Formula; Theory; Remark; Electron barrier height [eV]
ZrSiTe contact to 1L MoTe2; ML-r2SCAN+rVV10 with HSE06 band edges; this method failed a lab check; 1.17
monolayer WS2 on graphite; ML-r2SCAN+rVV10 with HSE06 band edges; this method failed a lab check; 0.71
Os(0001) contact to 1L BiOBr; ML-r2SCAN+rVV10 with HSE06 band edges; this method failed a lab check; -0.36
PdTe2 contact to 1L InSe; ML-r2SCAN+rVV10 with HSE06 band edges; this method failed a lab check; 0.66